Formula & Functional & Unrelaxed work of separation W_sep [J/m²] \\
\hline
single-layer ZrSe2/Zn(10-10) & ML-r2SCAN+rVV10 & 0.49 \\
single-layer SnO/AuAl2(111) & ML-r2SCAN+rVV10 & 0.81 \\
monolayer BiOI on ZrSiSe & ML-r2SCAN+rVV10 & 0.24 \\
single-layer PdSe2/Pt(111) & ML-r2SCAN+rVV10 & 1.78 \\
monolayer SnS2 on VS2 & ML-r2SCAN+rVV10 & 0.24 \\
single-layer PtTe2/Y(10-10) & ML-r2SCAN+rVV10 & 2.87 \\
single-layer BiOBr/Ti3C2Cl2 & ML-r2SCAN+rVV10 & 0.22 \\
single-layer InSe/Ru(10-11) & ML-r2SCAN+rVV10 & 3.56 \\
single-layer SnS/Cu(110) & ML-r2SCAN+rVV10 & 1.42 \\
single-layer GeSe/Bi(0001) & ML-r2SCAN+rVV10 & 0.40 \\
single-layer MoS2/Cd(0001) & ML-r2SCAN+rVV10 & 0.49 \\
single-layer PtSe2/Os(0001) & ML-r2SCAN+rVV10 & 1.75 \\
single-layer PtS2/Mo(110) & ML-r2SCAN+rVV10 & 2.34 \\
single-layer Sb2Te3/NiAl(110) & ML-r2SCAN+rVV10 & 1.02 \\
monolayer ZrS3 on Au(110) & ML-r2SCAN+rVV10 & 0.71 \\
monolayer MoSi2N4 on NbSe2 & ML-r2SCAN+rVV10 & 0.30 \\
single-layer PdS2/NiSi2(110) & ML-r2SCAN+rVV10 & 0.71 \\
single-layer PtSe2/Sb(01-12) & ML-r2SCAN+rVV10 & 0.39 \\
single-layer PdSe2/RuAl(110) & ML-r2SCAN+rVV10 & 3.59 \\
single-layer antimonene/Ir(111) & ML-r2SCAN+rVV10 & 1.92 \\
single-layer TiS3/AuAl2(111) & ML-r2SCAN+rVV10 & 1.66 \\
single-layer GaS/VSe2 & ML-r2SCAN+rVV10 & 0.26 \\
single-layer α-In2Se3 (tetrahedral In down)/Pb(110) & ML-r2SCAN+rVV10 & 0.33 \\